# Output of a DFT surrogate (not first-principles results)

Q: What does ML-r2SCAN+rVV10 give for amorphous Si55Ba33La12 oxide (remark: a learned potential made the glass)?
A: The per-atom formation energy is -3.2 eV atom⁻¹.